The following values are all machine-learning estimates of the named functional's results, rather than calculations or measurements. Some random noise has been added.

For a substitutional Se atom at an interface site in the Lu/Si(001) stack (remark: an idealized interface), the interfacial segregation energy (energy at the preferred interface site, taking the semiconductor interior as zero) at the ML-r2SCAN level of theory is -3.5 eV.
Entry for the La/Ge(110) interface with interstitial Cr (remark: an idealized interface): ML-r2SCAN segregation energy (minimum dopant energy over interface sites minus its energy within the semiconductor) = -2.38 eV.
The ML-r2SCAN segregation energy (energy change on moving the dopant from inside the semiconductor to its most stable interface site) for one Cl atom in an interstitial position at the junction of Au (fcc) and Ge(001) (remark: an idealized interface) is about -2.0 eV.
If you need the segregation energy (best interface site versus semiconductor bulk, negative values favour pile-up) for the Sb_Si substitutional defect sitting between the WSi2 (MoSi2 type) film and the Si(001) surface (remark: an idealized interface), ML-r2SCAN gives about -0.8 eV.
The table lists the ML-r2SCAN solute segregation energy (energy with the dopant at its preferred interface site less that with it in the semiconductor) for an interface between Al (fcc) and SiGe(001) containing interstitial Co (remark: an idealized interface) as -2.54 eV.
If ML-r2SCAN is used for interstitial Mn at the boundary between Ge(110) and a film of W (remark: an idealized interface), the resulting interfacial segregation energy is -3.27 eV.
The ML-r2SCAN result for the interfacial dopant segregation energy of an extra Mn atom between lattice sites at the buried interface of GdSi2-covered Ge(111) (remark: an idealized interface) is -3.55 eV.
Evaluating the interfacial segregation energy (energy at the preferred interface site, taking the semiconductor interior as zero) for the YSb/Si(001) heterointerface hosting Ge on the Si sublattice (remark: an idealized interface) with ML-r2SCAN gives -0.3 eV.
